Surrogate-model predictions for known or invented materials:

| compound | space group | system | functional | remark | transition level above valence band (+1/0) [eV] |
|---|---|---|---|---|---|
| LuBiO3 | Pnma | N substituting for O (N_O) | ML-r2SCAN with HSE06 band edges | further charges may be stable | 0.6 |